Output of a DFT surrogate (not simulated directly):

Mn2MgF9 (C2/m) was studied in ML-r2SCAN+U, where its energy difference from the first conduction band to the next with the same spin equals 0.43 eV.